* SrPt₄P₆ (space group C2/c, #15): ML-r2SCAN electron effective mass m* 0.33 m0
* Hg₃₀H₂₄SnN₈O₁₀ (space group P-1, #2): ML-r2SCAN+rVV10 electron effective mass m* 0.48 m0
* C₅H₆O₆U (space group P2₁/c, #14): ML-r2SCAN+rVV10 electron effective mass m* 37 m0
* Cs₂PoBr₂Cl₄ (space group I4/mmm, #139): ML-r2SCAN+rVV10 electron effective mass m* 0.57 m0
* ZnGa₂Te₂Se₂ (space group P1, #1): ML-r2SCAN+rVV10 electron effective mass m* 0.221 m0
* Be₃La₂O₆ (space group I4/mmm, #139): ML-r2SCAN electron effective mass m* 0.83 m0
* RbKIr₂O₄ (space group C2, #5): ML-r2SCAN electron effective mass m* 3.5 m0
* P2Au2CCl2F8 (space group P-1): ML-r2SCAN electron effective mass m* 2.06 m0
* (NO₂)BF₄ (space group P2₁/c, #14): ML-r2SCAN+rVV10 electron effective mass m* 17.0 m0
* Th(VO₄)Br (space group C2/m, #12): ML-r2SCAN electron effective mass m* 3.5 m0
* NaMgPbBr₂Cl₃ (space group I-4, #82): ML-r2SCAN+rVV10 electron effective mass m* 1.25 m0
* Ba₂PdHfO₆ (space group P2₁/c, #14): ML-r2SCAN electron effective mass m* 0.60 m0
* Sr2I3O9 (space group P21/c): ML-r2SCAN+U electron effective mass m* 5.7 m0
* Na₂TiS₃ (space group C2/m, #12): ML-HSE06 with spin-orbit coupling where it matters, over all directions electron effective mass m* 1.85 m0
* Cs₂Gd₂Se₃Te (space group P3m1, #156): ML-r2SCAN+rVV10 electron effective mass m* 0.59 m0
* Bi2TiO5 (space group Pnma), carriers: electrons: ML-HSE06 with spin-orbit coupling where it matters, over all directions electron effective mass m* 0.87 m0
* In2HgPt(CN)6·2H2O (space group P21/c): ML-r2SCAN+rVV10 electron effective mass m* 1.16 m0
* Ca₃Mg₃Br₅Cl₇ (space group P6₃/mmc, #194): ML-r2SCAN+rVV10 electron effective mass m* 0.53 m0
* C6H9NO3 (space group Pca21): ML-r2SCAN+rVV10 electron effective mass m* 6.1 m0
* LiBC (space group P6₃/mmc, #194): ML-r2SCAN electron effective mass m* 0.37 m0
* Rb₃Tl₂SbH₆S₆ (space group I4/m, #87): ML-r2SCAN electron effective mass m* 0.53 m0
* CsLaZnS₃ (space group P4/mbm, #127): ML-r2SCAN+rVV10 electron effective mass m* 0.62 m0
* FrPaOS₂ (space group P2₁/m, #11): ML-r2SCAN+rVV10 electron effective mass m* 24.1 m0
* PuNpAt₄S₂O₁₉ (space group I4/m, #87): ML-r2SCAN electron effective mass m* 25.6 m0